Surrogate-model predictions

In on Si's site next to interstitial Cl in 4H-SiC (P63mc) was studied in ML-HSE06, where its fixed-charge binding energy for In_Si(-1) + Cl_i(-1) → In_Si–Cl_i(-2) equals -0.06 eV.
Vacancy-mediated strontium diffusion in In2O3 (Ia-3) (bixbyite, on In's site, paired with a vacancy of In, charge -4) was studied in ML-estimated r2SCAN, where its migration barrier equals 2.28 eV.
Within ML-HSE06, Li on Ca's site next to Sc on Ca's site in CaF2 (Fm-3m) is found to have a binding energy (positive if they attract) (between neutral defects) of 7.34 eV.
Cr on the Si site beside B on the Ge site in zinc-blende SiGe (F-43m) (an ordered alloy) was studied in ML-estimated HSE06, where its defect-pair binding energy for B_Ge(-1) + Cr_Si(0) → B_Ge–Cr_Si(-1) equals 0.13 eV.
Within ML-HSE06, O on Ti's site next to Si on Ti's site in rutile (TiO2) is found to have an energy lowering upon pairing, O_Ti(+2) + Si_Ti(0) → O_Ti–Si_Ti(+2) of 0.49 eV.
The first-neighbour pair formed by a single W atom replacing Hf and a single Hf interstitial in monoclinic HfO2 (P21/c) was studied in surrogate HSE06, where its binding energy (positive if they attract) (Fermi level at the conduction band's bottom) equals 2.1 eV.
Within surrogate HSE06, the Cl_O-Si_O complex in rutile SnO2 (P42/mnm) is found to have an association energy for Cl_O(+1) + Si_O(+6) → Cl_O–Si_O(+7) of -1.41 eV.
The N_O-Co_i complex in monoclinic Ga2O3 was studied in ML-estimated HSE06 (remark: shallow levels aren't counted), where its ε(+2/+1) − E_V equals 1.41 eV.
Within ML-estimated HSE06, Ga on W's site next to Mo on W's site in bulk 2H-WS2 is found to have a binding energy, neutral complex from neutral partners of -0.07 eV.
The +1 state of F interstitial in MoS2 (P63/mmc) (bulk 2H) was studied in surrogate HSE06, where its migration enthalpy equals 1.58 eV.
Within estimated HSE06, a complex of C at an interstitial site and B occupying one Cd site at nearest-neighbour separation in cubic CdTe is found to have a reaction energy gain for B_Cd(+1) + C_i(+2) → B_Cd–C_i(+3) of -0.04 eV.
Within surrogate r2SCAN, the +1 state of K(i) in BN (F-43m) (zinc-blende) is found to have a migration barrier of 1.6 eV.
The nearest-neighbour pair of C substituting for N and C on the Al sublattice in wurtzite AlN was studied in ML-HSE06 (remark: shallow levels aren't counted), where its ε(+4/+1) referenced to the valence band edge equals 0.79 eV.
Within estimated HSE06, a defect pair of a vanadium interstitial defect and a vanadium interstitial defect in silicon (Si) is found to have a binding energy of the complex (energy released on pairing) for neutral pair from neutral constituents of 1.5 eV.
Y on Ga's site next to interstitial C in wurtzite GaN was studied in estimated HSE06 (remark: shallow levels aren't counted), where its +1/0 charge-state transition energy above the VBM equals 1.85 eV.
Within ML-predicted HSE06, a single N atom replacing As with Na at a site normally held by Ga as its nearest neighbour in zinc-blende GaAs (remark: shallow levels aren't counted) is found to have a 0/-1 charge-state transition energy above the VBM of 0.1 eV.
Within surrogate r2SCAN, Se(i) in the +4 charge state in ZrO2 (tetragonal) is found to have an activation energy for migration of 2.25 eV.
Within estimated HSE06, the Mg_Zn substitutional defect with the Fe-on-Ga substitution as its nearest neighbour in crystalline InGaZnO4, with Ga and Zn ordered in rows (remark: shallow levels aren't counted) is found to have a 0/-1 thermodynamic level (from VBM) of 2.74 eV.
The V_Zn defect with the Li interstitial as its nearest neighbour in ZnTe (F-43m) was studied in surrogate HSE06, where its binding energy (attraction positive) for v_Zn(-2) + Li_i(+1) → v_Zn–Li_i(-1) equals 1.01 eV.
Within estimated HSE06, a complex of P in place of one O atom and interstitial Na in alpha-Al2O3 (R-3c) is found to have a binding energy with pair and constituents neutral of 5.09 eV.
A single Te atom replacing Ge with substitutional C on the Ge site as its nearest neighbour in α-Ge was studied in ML-predicted HSE06, where its binding energy (attraction positive) for C_Ge(0) + Te_Ge(+2) → C_Ge–Te_Ge(+2) equals -0.21 eV.
Within ML-HSE06, Mo at a site normally held by Ge adjacent to an extra Cr atom between lattice sites in tetragonal GeO2 is found to have a neutral-state association energy of 1.09 eV.
A Be_Ce substitution paired with an O atom at an interstitial site in ceria (CeO2) (Fm-3m) was studied in ML-estimated HSE06 (remark: shallow levels aren't counted), where its location of ε(-2/-4) above the valence band edge equals 2.66 eV.
Within estimated HSE06, the Y-on-Si substitution directly beside interstitial Li in beta-Si3N4 is found to have an energy lowering upon pairing, Y_Si(0) + Li_i(+1) → Y_Si–Li_i(+1) of 0.54 eV.
Within surrogate HSE06, Fe on Ga's site next to interstitial Cu in zinc-blende GaP (remark: shallow levels aren't counted) is found to have a transition level above valence band (+1/0) of 0.37 eV.
Within ML-predicted r2SCAN, interstitial S, q = 0 in zinc-blende ZnSe is found to have a diffusion barrier of 0.65 eV.
Within ML-predicted HSE06, an extra Be atom between lattice sites as a nearest neighbour of Se substituting for P in cubic InP (F-43m) (remark: shallow levels aren't counted) is found to have a CBM-referenced depth of ε(+3/+1) of 0.53 eV.
Within ML-estimated HSE06, a cadmium atom occupying a silicon site next to oxygen substituting for hafnium in hafnon (HfSiO4) is found to have a fixed-charge binding energy for Cd_Si(-2) + O_Hf(0) → Cd_Si–O_Hf(-2) of 1.33 eV.
Within ML-predicted HSE06, a complex of N occupying one Se site and Ba occupying one W site at nearest-neighbour separation in 2H-WSe2 (remark: shallow levels aren't counted) is found to have a ε(0/-1) above the valence band maximum of 0.5 eV.
An interstitial Cu atom directly beside La occupying one Hf site in HfZrO4 (Pc) (an ordered alloy) was studied in estimated HSE06, where its binding energy at E_F = mid-gap equals 0.32 eV.
A single Cr interstitial with substitutional P on the C site as its nearest neighbour in diamond was studied in estimated HSE06 (remark: shallow levels aren't counted), where its +1/0 level, VBM-referenced equals 3.26 eV.
Within ML-estimated HSE06, N in interstitial configuration [+3] in BeO (wurtzite) is found to have a migration enthalpy of 2.45 eV.